Predictions of a model fitted to DFT for materials that may not exist:

| formula | functional | specific mass [g/cm3] |
|---|---|---|
| amorphous Si0.76Al0.14Ta0.1OxNy (N/(N+O) = 0.39) | an ML model of a learned potential | 3.3 |
| a-Mg0.44Al0.36Si0.2Ox | an ML model of a learned potential | 2.8 |
| a-Ta0.51Si0.4Y0.09Ox | an ML model of a learned potential | 5.0 |
| amorphous silicon strontium oxynitride (Si0.83Sr0.17O1.4N0.287) | an ML model of a learned potential | 2.8 |
| amorphous As33S67 | an ML model of a learned potential | 2.8 |
| a-Si0.7Sc0.23Ta0.07Ox | an ML model of a learned potential | 2.8 |
| amorphous Mg35Ta31Si24Al10 oxynitride with 23% N | an ML model of a learned potential | 4.9 |
| amorphous Si46Al42Sr12 oxynitride with 20% N | an ML model of a learned potential | 2.9 |
| a-Te0.67Sc0.18Y0.15Ox | an ML model of a learned potential | 4.6 |
| amorphous Si49Y30Ti21 oxynitride with 18% N | an ML model of a learned potential | 3.7 |
| a-As–Te (51 at.% As and 49 at.% Te) | an ML model of a learned potential | 5.3 |
| a-Al0.67Y0.19Si0.14Ox | an ML model of a learned potential | 3.3 |
| a-Ga–As–Se–S (17 at.% Ga, 24 at.% As, 10 at.% Se and 49 at.% S) | an ML model of a learned potential | 3.4 |
| a-Ga–Si–As–Se (19 at.% Ga, 19 at.% Si, 26 at.% As and 36 at.% Se) | an ML model of a learned potential | 4.2 |
| amorphous As38Si6Se43S13 | an ML model of a learned potential | 3.8 |
| amorphous Sc52Si31Ho17 oxide | an ML model of a learned potential | 3.9 |
| a-Sc0.48Al0.31Si0.12La0.09Ox | an ML model of a learned potential | 3.7 |
| amorphous Si34Sb5Se61 | an ML model of a learned potential | 3.2 |
| a-As–Te–Se (33 at.% As, 53 at.% Te and 14 at.% Se) | an ML model of a learned potential | 5.2 |
| a-Al0.61Si0.27Ta0.12Ox | an ML model of a learned potential | 3.4 |
| amorphous scandium silicon tantalum aluminum oxynitride (Sc0.37Si0.32Ta0.25Al0.06O1.319N0.394) | an ML model of a learned potential | 4.7 |
| a-Ga–Ge–As–S (11 at.% Ga, 20 at.% Ge, 14 at.% As and 55 at.% S) | an ML model of a learned potential | 3.3 |
| amorphous Sr41Al21Si19Ta19 oxide | an ML model of a learned potential | 4.6 |
| a-Ge–Si–S (28 at.% Ge, 15 at.% Si and 57 at.% S) | an ML model of a learned potential | 2.6 |